We used a machine-learned model to estimate what the named method would give for every value below; these are not calculations or measurements. Some random noise has been added.

Question: For Cu2O containing the Cu interstitial and substitutional Si on the O site as nearest neighbours, what is the binding energy (cost of moving the two defects far apart, all species neutral) in estimated HSE06? Answer: 1.7 eV.
This section concerns LaSi (FeB type) on Ge(001) with the Al_Ge substitutional defect at the interface (remark: an idealized interface), whose solute segregation energy (energy with the dopant at its preferred interface site less that with it in the semiconductor) in estimated r2SCAN is -0.82 eV.
Based on estimated r2SCAN, the bulk-to-interface segregation energy for Co at an interstitial site at the interface of Si(001) with an overlayer of amorphous Si0.9Ge0.1O2 (remark: an idealized interface; a learned potential made the glass) is estimated at -0.8 eV.
[estimated r2SCAN] The interfacial dopant segregation energy for the Cl_i defect where Sr meets Si(110) (remark: an idealized interface) is about -7.5 eV.
As for one vanadium atom in an interstitial position where NbN meets Si(001) (remark: an idealized interface), the interface segregation energy (lowest-energy interface site minus semiconductor bulk site) with estimated r2SCAN comes out at about -3.1 eV.
We consider Ag(111) bonded to calcium hexaboride-type YB6(111) with P at an areal density of 11.5 nm^-2 in between (remark: not checked against measurements), for which the estimated r2SCAN work of separation (relaxed separated slabs minus the joined interface, per unit area, with the impurity on its preferred side) is 0.59 J/m2.
In estimated HSE06, the association energy (energy released on pairing, with all species neutral) associated with the 1NN complex of the Cu_Si substitutional defect with a single Pt interstitial in SiGe is 1.5 eV.
For a single In atom replacing Si and the Au interstitial on neighbouring sites in SiGe (F-43m), the binding energy (cost of moving the two defects far apart, all species neutral) expected from estimated HSE06 is about 0.7 eV.
In estimated HSE06, the association energy (energy released on pairing, with all species neutral) associated with a complex of vanadium substituting for Ge and Al substituting for Ge at nearest-neighbour separation in SiGe, ordered as zinc blende (the real alloy is random) is 1.3 eV.
